According to ML-r2SCAN, InRhS₃ in R3m, no. 160 (calculated at 300 K) has a heat capacity weighted anharmonic linewidth percent of frequency of 1.15.
At the ML-r2SCAN level, Ba2OS in Cm (at 300 K) shows a heat capacity weighted anharmonic linewidth percent of frequency of 4.25.
According to ML-r2SCAN, ZnSi₂O₅ in Cmce, no. 64 (calculated at 300 K) has a heat capacity weighted anharmonic linewidth percent of frequency of 2.83.
According to ML-r2SCAN+rVV10, VIn₃Ga₂S₇ in P2₁/c, no. 14 (calculated at 300 K) has a heat capacity weighted anharmonic linewidth percent of frequency of 5.52.
At the ML-r2SCAN level, LiHo(SO4)2 in P21/m (at 300 K) shows a heat capacity weighted anharmonic linewidth percent of frequency of 3.16.
At the ML-r2SCAN+rVV10 level, Sr₂InBiSe₅ in Cmc2₁, no. 36 (calculated at 300 K) shows a heat capacity weighted anharmonic linewidth percent of frequency of 2.70.
At the ML-r2SCAN level, BeAl10O16 in R3m (at 300 K) shows a heat capacity weighted anharmonic linewidth percent of frequency of 0.73.
At the ML-r2SCAN level, Rb2PdF6 in P-3m1 (at 300 K) shows a heat capacity weighted anharmonic linewidth percent of frequency of 5.70.
At the ML-r2SCAN+U level, TlSrRhF₆ in P312, no. 149 (calculated at 300 K) shows a heat capacity weighted anharmonic linewidth percent of frequency of 6.58.
According to ML-r2SCAN+rVV10, KLa2AlIn2Se8 in P2/m (at 300 K) has a heat capacity weighted anharmonic linewidth percent of frequency of 3.78.
At the ML-r2SCAN level, Lu₂Nb₄Te₃C₂O₂₆ in C2/c, no. 15 (calculated at 300 K) shows a heat capacity weighted anharmonic linewidth percent of frequency of 3.51.
At the ML-r2SCAN+rVV10 level, La₃As₄ in Fdd2, no. 43 (calculated at 300 K) shows a heat capacity weighted anharmonic linewidth percent of frequency of 1.36.
According to ML-r2SCAN, CuZnSnO₄ in Imma, no. 74 (calculated at 300 K) has a heat capacity weighted anharmonic linewidth percent of frequency of 1.34.
According to ML-r2SCAN+rVV10, SrYAgSe₃ in Pnma, no. 62 (calculated at 300 K) has a heat capacity weighted anharmonic linewidth percent of frequency of 2.72.
According to ML-r2SCAN, Ba4Zn6Ga5Ag5O20 in I-42m (at 300 K) has a heat capacity weighted anharmonic linewidth percent of frequency of 4.53.
At the ML-r2SCAN level, ZnSi₂Ge₄SbO₁₅ in R3, no. 146 (calculated at 300 K) shows a heat capacity weighted anharmonic linewidth percent of frequency of 3.17.
At the ML-r2SCAN+rVV10 level, Y₆MnTe₁₀ in R3̄m, no. 166 (calculated at 300 K) shows a heat capacity weighted anharmonic linewidth percent of frequency of 2.21.
At the ML-r2SCAN+rVV10 level, HgZn₄Te₅ in R3m, no. 160 (calculated at 300 K) shows a heat capacity weighted anharmonic linewidth percent of frequency of 2.37.
At the ML-r2SCAN level, Tm2Si2O7 in Pnma (at 300 K) shows a heat capacity weighted anharmonic linewidth percent of frequency of 1.51.
According to ML-r2SCAN, ZnCl2 in Pbcn (at 300 K) has a heat capacity weighted anharmonic linewidth percent of frequency of 4.39.
According to ML-r2SCAN, KAg3Ti2O6 in C2/m (at 300 K) has a heat capacity weighted anharmonic linewidth percent of frequency of 4.53.
At the ML-r2SCAN+U level, MnGaCrO₄ in Imma, no. 74 (calculated at 300 K) shows a heat capacity weighted anharmonic linewidth percent of frequency of 0.93.
At the ML-r2SCAN level, NdOBr in P4/nmm (at 300 K) shows a heat capacity weighted anharmonic linewidth percent of frequency of 1.48.
At the ML-r2SCAN level, Mg₃MoO₆ in Pa3̄, no. 205 (calculated at 300 K) shows a heat capacity weighted anharmonic linewidth percent of frequency of 3.24.